Predictions of a model fitted to DFT for materials that may not exist (not calculations):

With ML-r2SCAN, we obtain for Y6Mn2V4Pd3Au4 (P4/mmm) an interband ε2 (2 eV) of 17.1. With ML-r2SCAN, we obtain for CaMgPd2 (#166) an interband ε2 (2 eV) of 7.6. Calculations on Pd6TaSn2 (#189) with ML-r2SCAN yield an interband ε2 (2 eV) of 26.2. With ML-r2SCAN, we obtain for La2Ni2Zn3Sn (#8) an interband ε2 (2 eV) of 22.1. With ML-r2SCAN, we obtain for Y4Ga3Al (#123) an interband ε2 (2 eV) of 29.8. Calculations on Sc2HfCu3 (P4/mmm) with ML-r2SCAN yield an interband ε2 (2 eV) of 8.4. Calculations on La4Y3In6Sn2Ge4Au11 (#8) with ML-r2SCAN yield an interband ε2 (2 eV) of 23.0. With ML-r2SCAN, we obtain for Y2Zr6Sc3Ga2Co11 (P-3m1) an interband ε2 (2 eV) of 20.5. With ML-r2SCAN, we obtain for Zr8PdAg3 (#123) an interband ε2 (2 eV) of 26.2. With ML-r2SCAN, we obtain for SeRh4Mn3 (#139) an interband ε2 (2 eV) of 24.6. With ML-r2SCAN, we obtain for BaSrBe26 (#127) an interband ε2 (2 eV) of 18.6. Calculations on InIr5Cu4 (#123) with ML-r2SCAN yield an interband ε2 (2 eV) of 17.6. Calculations on Zr10In2Ga3Au15 (#123) with ML-r2SCAN yield an interband ε2 (2 eV) of 18.1. With ML-r2SCAN, we obtain for Sc6As3SeS2 (#12) an interband ε2 (2 eV) of 4.14. With ML-r2SCAN, we obtain for Mg4Nb4Co3Ag4Pt3 (#1) an interband ε2 (2 eV) of 25.7. With ML-r2SCAN, we obtain for ErAlGe (#63) an interband ε2 (2 eV) of 23.6. With ML-r2SCAN, we obtain for WMnCo (P-62m) an interband ε2 (2 eV) of 35.6. Calculations on AlZn16GaAg4Au4 (Cmmm) with ML-r2SCAN yield an interband ε2 (2 eV) of 21.1. With ML-r2SCAN, we obtain for LaIr2P (Cmcm) an interband ε2 (2 eV) of 20.3. Calculations on RhCoCuSn (#216) with ML-r2SCAN yield an interband ε2 (2 eV) of 16.7. Calculations on YRh2Ir3 (#191) with ML-r2SCAN yield an interband ε2 (2 eV) of 24.3. With ML-r2SCAN, we obtain for IrRh4ZnAg2 (#123) an interband ε2 (2 eV) of 27.4. Calculations on Ta7W6Bi2 (P4/mmm) with ML-r2SCAN yield an interband ε2 (2 eV) of 24.5. Calculations on Sc3Pt4Au4 (#71) with ML-r2SCAN yield an interband ε2 (2 eV) of 20.7. With ML-r2SCAN, we obtain for Ta4NbSn2 (#166) an interband ε2 (2 eV) of 22.3. Calculations on Ni2TiGe (#225) with ML-r2SCAN yield an interband ε2 (2 eV) of 15.7. Calculations on HfVO2 (#38) with ML-r2SCAN yield an interband ε2 (2 eV) of 9.6. With ML-r2SCAN, we obtain for Sc2Au6Ge (Fm-3m) an interband ε2 (2 eV) of 16.9. Calculations on CrIrTe4 (#12) with ML-r²SCAN+rVV10 yield an interband ε2 (2 eV) of 14.3. Calculations on AgAuTa2S4 (P-3m1) with ML-r2SCAN yield an interband ε2 (2 eV) of 11.9. Calculations on LaY10ScAg8 (#123) with ML-r2SCAN yield an interband ε2 (2 eV) of 9.5. Calculations on Sr4AgZr3O12 (#229) with ML-r2SCAN yield an interband ε2 (2 eV) of 0.94.